Formula	Symmetry	System	Method	Result
monoclinic intermetallic Mg3RhIn(112) slab	#12	-	ML-r²SCAN	work function φ 3.92 eV
rhombohedral potassium lanthanum tin selenide (KLaSn3Se5)	#160	-	ML-HSE	predicted band gap 1.33 eV
fcc Ag	-	dilute Sb impurity	ML-r²SCAN	solution energy relative to the elemental solute 0.23 eV
tetragonal lutetium mercury oxide (Lu2HgO4)	#139	-	ML-r²SCAN+U	bulk elastic modulus 141 GPa